Estimated by a model fitted to DFT

Calculations on the Pd(111)/Sc-terminated ScB₂(112̄1) interface with estimated r2SCAN+rVV10 (remark: this method has passed no lab check, and failed one on pairs that react) yield an ideal work of separation of 3.5 J m-2.